Surrogate-model predictions

Q: What does ML-HSE06 give for a nearest-neighbor pair of substitutional Ga on the Si sublattice and substitutional Cu on the C sublattice in 4H-SiC?
A: The pair binding energy for a Fermi level at the valence band's top is 1.47 eV.

Q: What does ML-HSE06 give for the Ga_In-Na_Ga complex in CuAu-I ordered InGaAs2 (space group P-4m2) (an ordered alloy)?
A: The defect-pair binding energy for Ga_In(0) + Na_Ga(-2) → Ga_In–Na_Ga(-2) is 0.07 eV.